Compound, Space group, System, Functional, Result
tetragonal CsGa2As, P4/mmm, (0 0 1) surface, ML-RPBE, energy of oxygen adsorption with the revised Perdew–Burke–Ernzerhof (RPBE) functional 0.09 eV
Y6Cu2Ag, Immm, -, ML-r2SCAN meta-GGA, formation energy -0.16 eV per atom